Output of a DFT surrogate for known or invented materials (not first-principles results)

| Crystal | Space group | Functional | Modulus of rigidity (G) [GPa] |
|---|---|---|---|
| AcPbSb | P4/nmm | ML-r2SCAN+rVV10 | 22.8 |